Estimated by a model fitted to DFT

Formula	Functional	Remark	Work per unit area to separate the interface into two free surfaces [J m-2]
Pnma Pt3Ge2(101) on I41/a CaWO4(112)	surrogate r²SCAN+rVV10	this method failed a lab check: work of separation	0.5